{"formula": "amorphous Mg34.8Ta8.7O56.5", "xc": "ML-r²SCAN+rVV10", "remark": "a learned potential made the glass", "density [g/cm3]": 4.77}
{"formula": "Zr3Ni", "sg": "Pm-3n, #223", "xc": "ML-DFT-r2SCAN", "compression modulus [GPa]": 112}
{"formula": "amorphous SiO2–HfO2 dielectric stack incorporating a layer of B–Sm–O with cation fractions of 75% B and 25% Sm", "xc": "ML-DFT-r2SCAN", "remark": "a learned potential made the glass; this method failed a lab check; the HfO2 is largely crystalline", "change in threshold voltage [V]": -0.273}
{"formula": "CdGaTe3As5H", "sg": "P-1, #2", "case": "(011) face", "xc": "ML-DFT-r2SCAN", "VBM depth below vacuum [eV]": 5.19}
{"formula": "Y6V3O2", "sg": "I4/mmm, #139", "xc": "ML-DFT-r2SCAN", "G-modulus [GPa]": 45.4}
{"formula": "C8H5BrF3N3", "sg": "P4/nbm", "xc": "ML-r²SCAN+rVV10", "hole effective mass [m0]": 5.2}
{"formula": "osmium(0001)/Ti-ended pentatitanium trisilicide (0001) (Mn5Si3 type)", "xc": "ML-r²SCAN+rVV10", "remark": "this method failed a lab check", "separation work [J/m^2]": 4.56}
{"formula": "platinum monogermanide/SiGe(001) metal-semiconductor junction", "xc": "ML-DFT-r2SCAN", "interfacial energy [J/m^2]": 0.55}
{"formula": "PtTiS4", "sg": "P3m1, #156", "xc": "ML-DFT-HSE06", "predicted band gap [eV]": 0.94}
{"formula": "ScNAl6", "sg": "P4/mmm, #123", "xc": "ML-DFT-r2SCAN", "heat of formation [eV/atom]": -0.43}
{"formula": "lead sulfide (100) on a rhombohedral lanthanum aluminate (01-12) substrate", "xc": "ML-r²SCAN+rVV10", "remark": "this method failed a lab check", "ideal work of separation (W_sep) [J/m^2]": 0.97}
{"formula": "CuNb3S8", "sg": "P1", "xc": "ML-DFT-HSE06", "predicted band gap [eV]": 0.63}
{"formula": "Li3AgI4O16", "sg": "I-4, #82", "xc": "ML-DFT-HSE06", "predicted band gap [eV]": 2.75}
{"formula": "HgGa4P4Se", "sg": "R3m", "case": "Li on Hg's site", "xc": "ML-r²SCAN with HSE06 band edges", "remark": "further charges may be stable", "(0/-) CTL above the VBM [eV]": 0.03}
{"formula": "Cs10K5TbHo2Rh3", "sg": "Amm2, #38", "xc": "ML-DFT-r2SCAN", "room-temperature resistivity [μΩ cm]": 47}
{"formula": "LiNbO3", "sg": "P-1, #2", "case": "interchange of one Li atom and one Nb atom, charge: 0", "xc": "ML-DFT-r2SCAN", "antisite pair formation energy (nearby sites) [eV]": 2.01}